These calculated values have been blurred a little, so none is exact.

We consider O on the N site adjacent to the N self-interstitial in wurtzite aluminum nitride (remark: the host may rearrange around O_N–N_i(+1)), for which the approximate HSE trap depth Ec − Et (+1/0) is 4.05 eV.
The approximate HSE functional places the barrier to long-range migration in three dimensions for Ge-vacancy-assisted migration of Ge-site C in diamond-cubic germanium (Fd-3m, neutral) (remark: The final single points moved r2SCAN's barrier by -0.16 eV, so it depends on the k-points, or on which electronic state a run finds; At the lowest form or the saddle a carrier is only weakly bound, and spreads over much of the supercell) at about 2.5 eV.
With exchange and correlation described by approximate HSE, the trap depth Ec − Et (0/-1) for C on the N site adjacent to Mg on the Al site in wurtzite aluminum nitride is 4.76 eV.
If you need the electron barrier from Nb2O5 into SiO2 for the SiO2 (101) (P41212)/Nb2O5 (100) interface, approximate r²SCAN+rVV10 with HSE06 band edges gives 3.03 eV.
If you need the electron barrier from Cu2SiSe3 into InS for the InS (100)/Cu2SiSe3 (010) interface, approximate r²SCAN+rVV10 with HSE06 band edges gives -0.8 eV.
The approximate r²SCAN with HSE06 band edges functional places the n-SBH for Ge (111) contacted by Sc2Pt (remark: this method failed its lab check) at 0.2 eV.
For Si-vacancy-assisted migration of Si-site P in orthorhombic nickel monosilicide (Pnma), the approximate r²SCAN migration barrier at least along [0 1 0] is about 1.43 eV.
We consider the 2D heterostructure PbO/LaOBr, for which the approximate r²SCAN+rVV10 with HSE06 band edges electron barrier from LaOBr into PbO is about 0.50 eV.
The approximate HSE value of the metastable trap level Et − Ev (0/-1) for Mg on the Sc site adjacent to Zr on the Sc site in cubic scandium oxide is 5.18 eV.
As for migration of the Ca interstitial in rhombohedral yttrium oxyfluoride (R-3m, +2 charge state) (remark: In r2SCAN the search met a form with two or more host atoms on other elements' sites, 2.2 eV under the path's top), the barrier to long-range migration in three dimensions with approximate r²SCAN comes out at 4.0 eV.
At the approximate r²SCAN+rVV10 level, the separation work for CdP2 (100) deposited on Ca4Sb2O (001) is about 0.95 J/m^2.
Applied to Mg solute in hcp Co at 800 K, approximate r²SCAN gives the GB segregation free energy as about -0.28 eV.
The table lists the approximate r²SCAN+rVV10 with HSE06 band edges n-SBH for CuZn(110) on AlN(11−20) (wurtzite structure) as about 3.04 eV.
For reference, the approximate HSE migration energy barrier along the [0 1 0] direction for migration of the K interstitial in monoclinic hafnium oxide (P21/c, +1 charge state) is about 2.81 eV.
The table lists the approximate HSE association energy for Mn_Ga^× + V_Ga′ -> (Mn_Ga–V_Ga)′ (isolated defects minus complex) for Mn on Ga's site next to a vacancy of Ga in wurtzite GaN (P63mc) as about 0.94 eV.
For Si on the Sc site adjacent to an O-site vacancy in bixbyite scandium oxide, we find the approximate HSE association energy for neutral pair from neutral constituents (isolated defects minus complex) to be about 1.0 eV.
Applied to F on the O site adjacent to an interstitial H atom in cubic yttrium oxide, approximate r²SCAN gives the association energy for F_O^• + H_i^• -> (F_O–H_i)^•• (isolated defects minus complex) as about -0.38 eV.
